amorphous S73Mg27 oxynitride with 35% N
functional: an ML model of a learned potential
dens.: 3.15 g/cm3

amorphous silicon aluminum magnesium oxide (Al/(Si+Al+Mg) = 0.14, Mg/(Si+Al+Mg) = 0.08)
functional: an ML model of a learned potential
dens.: 2.28 g/cm3

amorphous La51Si42Mg7 oxide
functional: an ML model of a learned potential
dens.: 4.72 g/cm3

a-SiScSrOx (Si:Sc:Sr = 54:37:9)
functional: an ML model of a learned potential
dens.: 2.99 g/cm3

amorphous Al44S28Ti28 oxide
functional: an ML model of a learned potential
dens.: 3.07 g/cm3

amorphous Ge66La34 oxynitride with 36% N
functional: an ML model of a learned potential
dens.: 5.01 g/cm3

a-MgSiTiOx (Mg:Si:Ti = 71:23:6)
functional: an ML model of a learned potential
dens.: 2.91 g/cm3

a-Si–Sb–Te–Se (8 at.% Si, 28 at.% Sb, 47 at.% Te and 17 at.% Se)
functional: an ML model of a learned potential
dens.: 5.28 g/cm3

amorphous Ga oxynitride with 28% N
functional: an ML model of a learned potential
dens.: 4.41 g/cm3

a-Si-Y-O-N (cation ratio Si:Y = 74:26, N/(N+O) = 0.32)
functional: an ML model of a learned potential
dens.: 3.35 g/cm3

a-Ga–Si–Se (17 at.% Ga, 11 at.% Si and 72 at.% Se)
functional: an ML model of a learned potential
dens.: 3.98 g/cm3

amorphous Al66Ta27Sb7 oxide
functional: an ML model of a learned potential
dens.: 4.70 g/cm3